{"formula": "Mo dissolved in Ir at 650 K", "xc": "ML-r2SCAN meta-GGA", "grain boundary segregation free energy [eV]": -0.15}